The following values are all machine-learning estimates of the named functional's results, rather than calculations or measurements. Some random noise has been added.

Applied to the Mo_i defect at the interface of V3Ge on SiGe(110) (remark: an idealized interface), ML-predicted r2SCAN gives the segregation energy (final minus initial energy as the dopant leaves the semiconductor interior for the best interface site) as -2.1 eV.
At the ML-predicted r2SCAN level, the dopant segregation energy for one Li atom in an interstitial position where WN (WC type) meets Si(110) (remark: an idealized interface) is -1.60 eV.
Question: For one B atom in place of a host Si atom where W (bcc) meets Si(110) (remark: an idealized interface), what is the segregation energy (negative when the best interface site is more stable than a site inside the semiconductor) in ML-predicted r2SCAN? Answer: -1.3 eV.
ML-predicted r2SCAN predicts the segregation energy (dopant energy at the best interface site minus that inside the semiconductor) for the Zn interstitial at the Si(111) face beneath a layer of Ta2AlC (MAX phase) (remark: an idealized interface) to be about -1.1 eV.
At the ML-predicted r2SCAN level, the solute segregation energy (energy with the dopant at its preferred interface site less that with it in the semiconductor) for Se on a host lattice site sitting between the TiIr3 film and the Si(001) surface (remark: an idealized interface) is about -1.7 eV.
As for substitutional Al at the SiGe3(001) face beneath a layer of amorphous Ta0.8Zr0.2O2.4 (remark: an idealized interface; a learned potential made the glass), the interface segregation energy (lowest-energy interface site minus semiconductor bulk site) with ML-predicted r2SCAN comes out at about -0.5 eV.
For a system consisting of substitutional Be on the Si site at the Si(001) face beneath a layer of amorphous Si0.7Ge0.3O2 (remark: an idealized interface; a learned potential made the glass), the ML-predicted r2SCAN dopant segregation energy (positive if the dopant prefers the semiconductor interior to every interface site) is -1.4 eV.
With the ML-predicted r2SCAN functional, the segregation energy (dopant energy at the best interface site minus that inside the semiconductor) for one vanadium atom in an interstitial position at the buried interface of Sb-covered Si(001) (remark: an idealized interface) works out to -0.3 eV.
With the ML-predicted r2SCAN functional, the best-site segregation energy (interface minus semiconductor interior) for the Sc_i defect where Ca5Ge3 meets SiGe(001) (remark: an idealized interface) works out to about -1.4 eV.
We report the ML-predicted r2SCAN interface segregation energy for an extra Nb atom between lattice sites where Zr2Si meets Si(111) (remark: an idealized interface) as -2.1 eV.
